# Properties predicted by machine learning for materials that may not exist (not simulated directly)

Q: What does ML-r2SCAN give for Mg3S6Se [Cmc2_1]?
A: The heat of formation is -0.90 eV per atom.

Q: What does ML-r2SCAN give for the V-Cr-In compound V5Cr4In [P2_1/m]?
A: The heat of formation is 0.05 eV per atom.